tetragonal Lu3Ta3Sb4Mo2O28 (No. 141) by ML-r²SCAN, quasi-harmonic to first order -> αV/3 at 300 K (r2SCAN) 2.9 ×10⁻⁶ K⁻¹
Te-S glass (35 at.% S, balance Te) by ML-r²SCAN with HSE06's shift (remark: a learned potential made the glass; this method failed a lab check) -> predicted Tauc gap 0.59 eV